YGaOSe2 (P31m) was studied in ML-r²SCAN+rVV10, where its estimated gap slope with log volume equals -0.31 eV. Within ML-DFT (r2SCAN), Ag3BSe3 (R3c) is found to have an estimated gap slope with log volume of -0.17 eV. Within ML-DFT (r2SCAN), KRbTi2O2F6 (P42/n) is found to have an estimated gap slope with log volume of -0.72 eV. Within ML-DFT (r2SCAN), Pb2SeF2 (I4/mmm) is found to have an estimated gap slope with log volume of 0.26 eV. Within ML-DFT (r2SCAN), P2NbO7F (Cmmm) is found to have an estimated gap slope with log volume of -1.55 eV. Ba2ZrO3(TeO3) (Pc) was studied in ML-DFT (r2SCAN), where its estimated gap slope with log volume equals 3.79 eV. Ca(NTe3)2 (P21/c) was studied in ML-r²SCAN+rVV10, where its estimated gap slope with log volume equals 3.19 eV. Within ML-r²SCAN+U, Co2(SeH)3Br (C2/m) is found to have an estimated gap slope with log volume of 1.11 eV. MgScAlS4 (P21/m) was studied in ML-DFT (r2SCAN), where its estimated gap slope with log volume equals 1.33 eV. C10Cl9AgF3N3O3S (P-1) was studied in ML-r²SCAN+rVV10, where its estimated gap slope with log volume equals 0.71 eV. LaTiTaO6 (C2) was studied in ML-DFT (r2SCAN), where its estimated gap slope with log volume equals -0.65 eV. AlGaHg2I8 (Pm) was studied in ML-r²SCAN+rVV10, where its estimated gap slope with log volume equals 1.49 eV. CdCaMgTe3 (Cmcm) was studied in ML-r²SCAN+rVV10, where its estimated gap slope with log volume equals 1.18 eV. Within ML-r²SCAN+rVV10, C7H11HfO3S (Cc) is found to have an estimated gap slope with log volume of 0.95 eV. PtFe3(PO4)4 (Pm) was studied in ML-r²SCAN+U, where its estimated gap slope with log volume equals -0.24 eV. Al2BiN3O12 (Cmcm) was studied in ML-DFT (r2SCAN), where its estimated gap slope with log volume equals -1.46 eV. Within ML-r²SCAN+U, RbV(SO4)2 (C2/m) is found to have an estimated gap slope with log volume of -0.26 eV. Sr3Sc2N4 (Pnna) was studied in ML-DFT (r2SCAN), where its estimated gap slope with log volume equals -2.55 eV. Within ML-r²SCAN+rVV10, C10H9LiF3N3O3S (P-1) is found to have an estimated gap slope with log volume of 0.66 eV. Within ML-r²SCAN+rVV10, N14H8Cl2 (P-1) is found to have an estimated gap slope with log volume of 0.74 eV. Ta2NbO7F (Cmmm) was studied in ML-DFT (r2SCAN), where its estimated gap slope with log volume equals -3.09 eV. Ca3Ga2N4 (Pnna) was studied in ML-DFT (r2SCAN), where its estimated gap slope with log volume equals -5.06 eV. Within ML-DFT (r2SCAN), Ba2Tc6S11 (R-3c) is found to have an estimated gap slope with log volume of 1.00 eV. Within ML-DFT (r2SCAN), SnO(SeO3) (Ima2) is found to have an estimated gap slope with log volume of -4.78 eV. Within ML-DFT (r2SCAN), Mn4P6ON12 (I-43m) is found to have an estimated gap slope with log volume of 2.09 eV. Within ML-r²SCAN+rVV10, C28H22Br2O18Sm2 (P-1) (remark: 4f levels left out) is found to have an estimated gap slope with log volume of 1.02 eV. La8LuBi7O24 (Pnma) was studied in ML-DFT (r2SCAN), where its estimated gap slope with log volume equals 1.91 eV. Within ML-r²SCAN+rVV10, Ba4Sb2Te (I-42d) is found to have an estimated gap slope with log volume of 1.54 eV. Within ML-r²SCAN+rVV10, LiGdTe2 (P21/m) is found to have an estimated gap slope with log volume of 2.88 eV. Within ML-DFT (r2SCAN), YRhO3 (Pnma) is found to have an estimated gap slope with log volume of -1.45 eV. EuMgKH4 (P213) was studied in ML-DFT (r2SCAN), where its estimated gap slope with log volume equals 0.33 eV.